HErW2O8 in I-4 by ML-r2SCANh => electronic permittivity 3.88
Tl (0001)–OsO2 (110) interface by ML-r2SCAN+rVV10 (remark: this method failed a lab check) => work of separation 1.53 J/m²
Cu2NiV3(PO4)6 in P1 by ML-HSE => estimated band gap 0.87 eV
amorphous aluminum lanthanum oxide (La/(Al+La) = 0.08) by ML-r2SCAN+rVV10 (remark: a learned potential made the glass) => density 3.52 g/cm³